Machine-learning estimates, not calculations

Fm-3m TiC(100) on Fm-3m SrO(100)
functional: surrogate r²SCAN+rVV10
remark: this method failed a lab check: work of separation
work of separation: 0.62 J/m²